compound	symmetry	method	remark	result
melt-quenched amorphous Ge<sub>31</sub>As<sub>9</sub>S<sub>45</sub>Te<sub>15</sub>	-	ML-r²SCAN with HSE06's shift	a learned potential made the glass; this method failed a lab check	estimated Tauc-plot optical bandgap 1.24 eV
interface of Ge with Si<sub>0.28125</sub>Ge<sub>0.59375</sub>Sn<sub>0.125</sub> on a (110) Si<sub>0.125</sub>Ge<sub>0.875</sub> substrate	-	ML-HSE06 + SOC	this method failed a lab check	electron barrier from the first layer into the second layer -0.11 eV
RhPd<sub>6</sub>Zn<sub>5</sub>	Immm, no. 71	ML-DFT (r2SCAN)	-	incompressibility 168 GPa
Hf<sub>5</sub>Ge<sub>3</sub> contact on Ge (100)	-	ML-DFT (r2SCAN)	-	interfacial energy γ 0.81 J m-2